Be2 K2 Na4 O5 (P4_2/mnm, no. 136), aluminum at the beryllium position
functional: ML-r2SCAN with HSE06 band edges
remark: further charges may be stable
(+1/0) thermodynamic transition level above the valence band edge: 3.01 eV